- CdSe/Hg0.3125Cd0.6875Se on AlSb(001): ML-HSE06 + spin-orbit coupling (remark: this method failed a lab check) conduction band step from CdSe to Hg0.3125Cd0.6875Se -0.40 eV
- InxGa1−xAs (x = 0.125)/AlAs1−xPx (x = 0.625) heterostructure on a (001) InAs substrate: ML-HSE06 + spin-orbit coupling (remark: this method failed a lab check) conduction band step from In0.125Ga0.875As to AlAs0.375P0.625 0.40 eV
- Al0.4375Ga0.5625As/GaAs0.125P0.875 on In0.25Ga0.75P(001): ML-HSE06 + spin-orbit coupling (remark: this method failed a lab check) conduction band step from Al0.4375Ga0.5625As to GaAs0.125P0.875 -0.10 eV
- In0.75Ga0.25As0.4375P0.5625/MgSe0.9375Te0.0625 on Hg0.6875Zn0.3125Se(001): ML-HSE06 + spin-orbit coupling (remark: this method failed a lab check) conduction band step from In0.75Ga0.25As0.4375P0.5625 to MgSe0.9375Te0.0625 1.01 eV
- AlAs1−xSbx (x = 0.875)/InAs heterostructure on a (001) InP substrate: ML-HSE06 + spin-orbit coupling (remark: this method failed a lab check) conduction band step from AlAs0.125Sb0.875 to InAs -1.08 eV
- ZnSe1−xTex (x = 0.8125)/In0.125Al0.875As0.1875Sb0.8125 heterostructure on a (001) GaAs0.375Sb0.625 substrate: ML-HSE06 + spin-orbit coupling (remark: this method failed a lab check) conduction band step from ZnSe0.1875Te0.8125 to In0.125Al0.875As0.1875Sb0.8125 -0.11 eV
- Hg0.6875Cd0.0625Mg0.25S0.6875Te0.3125/In0.25Al0.75As0.375Sb0.625 heterostructure on a (001) GaSb substrate: ML-HSE06 + spin-orbit coupling (remark: this method failed a lab check) conduction band step from Hg0.6875Cd0.0625Mg0.25S0.6875Te0.3125 to In0.25Al0.75As0.375Sb0.625 1.28 eV
- GaAs1−xSbx (x = 0.5625)/GaAs1−xSbx (x = 0.6875) heterostructure on a (001) InP substrate: ML-HSE06 + spin-orbit coupling (remark: this method failed a lab check) conduction band step from GaAs0.4375Sb0.5625 to GaAs0.3125Sb0.6875 0.07 eV